Machine-learning estimates, not calculations

We ran surrogate r2SCAN+rVV10 on a GaSe(0001) (P63/mmc)/α-CaF2(111) stack and found that its work of separation is 0.3 J m⁻².

When the interface between Ag(111) and W5Si3-structured W5Si3(101) is calculated with surrogate r2SCAN+rVV10 (remark: this method has passed no lab check, and failed one on pairs that react), the work of separation is 2.5 J m⁻².